Machine-learning estimates, not calculations

Compound  Method  Remark  Work of separation [J/m²]
Re (0001) bonded to Al-ended Nb₂AlC (0001) (211 MAX type)  ML-r2SCAN+rVV10  this method has passed no lab check, and failed one on pairs that react  4.4
Co₂Si (100) (Pnma)/InN (101̄0) (P6₃mc) junction  ML-r2SCAN+rVV10  this method failed a lab check: work of separation  2.6